In place of calculations or measurements, all entries below give a machine-learned model's estimate of what the named method would yield. Some random noise has been added.

For the Cu interstitial sitting between the Gd3Si5 film and the SiGe(001) surface (remark: an idealized interface), the surrogate r2SCAN dopant segregation energy (best interface site relative to the semiconductor interior, negative if the interface is preferred) is about -2.5 eV.
Within the surrogate r2SCAN approximation, the solute segregation energy (energy with the dopant at its preferred interface site less that with it in the semiconductor) for Ge on the Si sublattice at the interface that Si(111) forms with Ru (remark: an idealized interface) takes the value -0.3 eV.
Applied to one Ni atom in an interstitial position located at the Ge(110)/NiSi2 boundary (remark: an idealized interface), surrogate r2SCAN gives the interface segregation energy as about -1.6 eV.
In surrogate HSE06, the pair binding energy (energy of the isolated neutral defects minus that of the neutral pair) associated with the first-neighbour pair formed by a single Si vacancy and a single O atom replacing Ge in SiGe, ordered as zinc blende (the real alloy is random) is 1.8 eV.
The surrogate r2SCAN+rVV10 prediction for the relaxed separation work (lower of the values for leaving the impurity on the film or on the substrate) of Pt(111) deposited over 6.6e14 atoms/cm² of S on andalusite-type Al2SiO5(101) (remark: this method failed a lab check: a work of adhesion's change between two substrates) is 0.5 J/m².
Q: What is the surrogate HSE06 interstitial binding energy (relative to the existing neutral cluster and a distant neutral interstitial, positive if bound) for the defect in Ge (Fd-3m) made by adding interstitial C to a complex of one vacancy and three Al on adjoining lattice sites? A: 6.2 eV.
The surrogate r2SCAN prediction for the impurity-modified work of separation of CuAu(101) bonded to TaB(111) (CrB structure) with 7.4 Zr atoms per square nanometre in between (remark: not checked against measurements) is about 2.85 J/m2.
For the neutral-state binding energy of substitutional Si on the Cu site as a nearest neighbour of the H_O substitutional defect in Cu2O (Pn-3m), surrogate HSE06 yields about 1.2 eV.
In the surrogate HSE06 description of an interstitial Li atom as a nearest neighbour of Ta occupying one Ge site in SiGe, ordered as zinc blende (the real alloy is random), the binding energy (neutral pair relative to its separate neutral parts, positive if bound) is about 0.6 eV.
